ML estimates

[ML-HSE06] Mn3W2O8 [C2/c], (11-1) slab, from the bulk band edges: IP = 5.21 eV
[ML-PBEsol] PdAuZnGa [F-43m], (111) slab: work function φ = 4.64 eV
[ML-r2SCAN+rVV10] amorphous zinc germanium tin aluminum oxide (Zn0.49Ge0.33Sn0.13Al0.05O1.485) (remark: a learned potential made the glass): ρ = 5.21 g cm⁻³
[ML-r2SCAN+rVV10] monolayer GaTe on Sb(01-12): work of adhesion W_adh for rigid separation = 0.29 J m-2
[ML-r2SCAN with HSE06's shift] a-Te-Ga-Zr-Sb (26 at.% Ga, 23 at.% Zr and 11 at.% Sb, balance Te) (remark: a learned potential made the glass; this method failed a lab check): predicted optical gap E_opt from Tauc extrapolation = 1.20 eV
[ML-r2SCAN] amorphous In54Ti30Al16 oxide (remark: a learned potential made the glass): low-frequency dielectric constant = 17.9
[ML-r2SCAN] a-SiLaON (31.7 at.% Si, 5.6 at.% La, 44.5 at.% O and 18.2 at.% N) (remark: a learned potential made the glass): E_form = -2.42 eV/atom
[ML-HSE06] RaNi2(AsO4)2 [R-3]: high-frequency dielectric constant ε∞ = 3.32
[ML-r2SCAN+D3] amorphous Se14Ga6S80 (remark: a learned potential made the glass): predicted energy gap excluding band tails = 1.98 eV
[ML-LDA] CaGeC [P6322]: bulk modulus B0 = 76 GPa
[ML-r2SCAN] Mg16Te8SeS7 [I-4], (301) slab: γ_surf = 0.50 J m-2
[ML-r2SCAN+rVV10] amorphous Si74C19O7 at 2.229 g/cm³ (remark: a learned potential made the glass): E_form = 0.03 eV/atom
[ML-r2SCAN] CaMgSi2 [Pnma], (100) surface: γ_surf = 0.87 J m-2
[ML-r2SCAN+U] La3Y9Pu3PaO24 [R3]: shear modulus = 57 GPa
[ML-r2SCAN] Ba3P6Ru2Au3 [Pm] (remark: without LO-TO splitting): highest-frequency Γ mode without LO–TO splitting = 391 cm⁻¹
[ML-HSE06] KCaAsCO6 [C2]: high-frequency dielectric constant ε∞ = 2.49
[ML-r2SCAN] LaCoSi [Pnma], (100) slab: work function φ = 2.50 eV
[ML-r2SCAN] MoNi5Pt6 [Cmmm]: Drude plasma energy ħΩ_p = 4.07 eV
[ML-r2SCAN] Sr2ZnO2(SeO4) [Pnma]: me* = 0.47 m0
[ML-r2SCAN] Eu4MgBi2 [I4/mcm]: shear modulus = 19.2 GPa
[ML-r2SCAN on a learned potential's paths] Co20Ga3B6 [Fm-3m], Co vacancy hopping, path: the easiest: activation energy for migration = 1.60 eV
[ML-r2SCAN+rVV10 with HSE06 band edges] Fm-3m Ag(111) on I-42d CuBS2(103) (remark: this method failed a lab check): Ec − EF at the interface = 1.43 eV
[ML-r2SCAN+rVV10] TiGe2(010) deposited on hexagonal BN(0001) (remark: this method failed a lab check): work of separation W_sep = 0.31 J m-2
[ML-r2SCAN+rVV10] amorphous Si64O26Al10 oxide (remark: a learned potential made the glass): ρ = 2.37 g cm⁻³